Approximate values from a learned model for possibly hypothetical materials (not simulated directly)

Within ML-r²SCAN, Hf₂Cu intermetallic in I4/mcm is found to have a permittivity at 633 nm (ε2) of 18.6.